Surrogate-model predictions

rhombohedral RbDyO2(10-14)/rhombohedral RbTmO2(10-14)
functional: ML-predicted r2SCAN+rVV10
interface separation energy: 1.5 J m-2

cubic CdTe(110)/cubic C(111)
functional: ML-predicted r2SCAN+rVV10
interface separation energy: 1.44 J m-2

Fd-3m Pd13Te3(111) on P63/mmc AlTi4N3(0001)
functional: ML-predicted r2SCAN+rVV10
interface separation energy: 4.34 J m-2

Al(111)/Ni2B(101) (CuAl2 type)
functional: ML-predicted r2SCAN+rVV10
remark: this method has passed no lab check, and failed one on pairs that react
work of interfacial separation per unit area: 4.07 J m-2